formula	symmetry	case	method	remark	result
glassy MgO-Sc2O3-Al2O3 (molar ratio 63:24:13)	-	-	ML-r2SCAN	a learned potential made the glass	form. energy -3.15 eV atom⁻¹
ZrCr3Sn2 (401) surface	C2/m, No. 12	-	ML-r2SCAN	-	γ_surf 1.25 J/m^2
glassy Ge53Te19W14Se14	-	-	ML-r²SCAN+rVV10	a learned potential made the glass	modulus of elasticity in tension 50.5 GPa
Tl2S3	Fdd2	(100) surface	ML-r²SCAN+rVV10	-	γ_surf 0.28 J/m^2
CaZr0.5Sn0.5O3/BaHf0.25Ge0.75O3 on Ba0.5Sr0.5Sn0.25Ge0.75O3(001)	-	-	an ML model of a dielectric-dependent hybrid + spin-orbit coupling	this method failed a lab check	band offset CBM(BaHf0.25Ge0.75O3) − CBM(CaZr0.5Sn0.5O3) -2.47 eV
amorphous Se72Mg28 oxide	-	-	ML-r2SCAN	a learned potential made the glass	ε(0) 8.2
CdSe (10-10) contacted by Mg2Y	-	-	ML-r2SCAN	-	specific interface energy γi -1.67 J/m^2
CaAgSbTe3	P21/m	N on Te's site	ML-DD-RSH-CAM	further charges may be stable	(0/1−) level relative to the valence band maximum 0.00 eV
Ca3In2Si3O12	Ia-3d, No. 230	substitutional Li on the Ca site	ML-DD-RSH-CAM	further charges may be stable	(0/1−) level relative to the valence band maximum 2.42 eV
Pb0.5Sr0.5HfO3/AgTaO3 interface (substrate: SrTiO3(001))	-	-	an ML model of a dielectric-dependent hybrid + spin-orbit coupling	this method failed a lab check	band offset VBM(Sr0.5Pb0.5HfO3) − VBM(AgTaO3) 0.40 eV
Mo	Im-3m	dilute Ru solute	ML-r2SCAN	-	solution energy relative to the elemental solute 0.60 eV
CuTa3O6	Cmc21, No. 36	-	ML-r2SCAN	-	ħω_p 1.64 eV
LaInO3 (001) (orthorhombic perovskite type)/Ga (010) interface	-	-	ML-r²SCAN+rVV10	this method failed a lab check	interface separation energy 1.43 J/m^2
La2Ag3Sn6 (041) surface	Cmcm, No. 63	-	ML-r2SCAN	-	r²SCAN ΔE_ads(N) -0.15 eV
Ni2Te4I	C2	(10-1) surface	ML-r2SCAN	-	r²SCAN ΔE_ads(C) 4.37 eV
MnIn2VTe6	P-31c, No. 163	-	ML-r2SCAN	-	compression modulus 28.9 GPa
a-Ti0.6Ta0.4O2.2 gate dielectric on InP	-	-	ML-r²SCAN with hybrid band edges	a learned potential made the glass; this method failed a lab check	conduction band discontinuity (Ti0.6Ta0.4O2.2 relative to InP) 1.47 eV
La2PdAg	P21/m, No. 11	-	ML-r2SCAN	-	ħω_p 3.69 eV
YOF (0001) (rhombohedral oxyfluoride type)/RuAl (110) interface	-	-	ML-r²SCAN+rVV10 with HSE06 band edges	-	n-type barrier height 3.03 eV
I-42d AgInSe2 (110) with a P-3m1 HfS2 (0001) overlayer	-	-	ML-r²SCAN+rVV10 with HSE06 band edges	-	band offset VBM(HfS2) − VBM(AgInSe2) -0.86 eV
SrSnSi3O9	P-6c2, No. 188	-	ML-r²SCANh	-	total (electronic + ionic) dielectric constant 7.0
TeO	P1, No. 1	substitutional F on the O site, in the growth that favours it most	ML-r²SCAN+rVV10 with HSE06 band edges	further charges may be stable	formation energy with the Fermi level at midgap 0.43 eV
ZrMn6Cr2SnO13	P-1	-	ML-r²SCAN+U	-	hole effective mass mp* 6.1 m_e
Sc2AsS (001) surface	I41/amd, No. 141	-	ML-RPBE	-	E_ads(N) from RPBE 0.69 eV
ScNbO4	P2/c, No. 13	Nb self-interstitial	ML-HSE06	further charges may be stable	(1+/0) level relative to the valence band maximum 4.05 eV
amorphous Bi46Nb41Al13 oxide	-	-	ML-r²SCAN with HSE06's shift	a learned potential made the glass; this method failed a lab check	predicted E_Tauc 3.82 eV
glassy In2O3-SnO2-Ga2O3 (28 mol% In2O3 and 23.5 mol% Ga2O3, balance SnO2)	-	-	ML-r²SCAN+rVV10	a learned potential made the glass	mass density ρm 6.37 g cm⁻³
HfAm3GaN3	Pm-3m, No. 221	-	ML-HSE06	-	predicted electronic band gap 0.00 eV
Ga2AsSb (001) contacted by Ti3Cu4	-	-	ML-r2SCAN	-	specific interface energy γi -0.14 J/m^2
P4/nmm ThOTe (001) on a P63/mmc MoSe2 (0001) substrate	-	-	ML-r²SCAN+rVV10	this method failed a lab check	work of separation per unit area 0.29 J/m^2
CaRuGe2O7	C2, No. 5	-	ML-r²SCAN+U	-	hole effective mass mp* 4.8 m_e
F-43m ZnS (110) covered by Fd-3m ScNi2 (111)	-	-	ML-r²SCAN+rVV10 with HSE06 band edges	this method failed a lab check	n-type barrier height 0.98 eV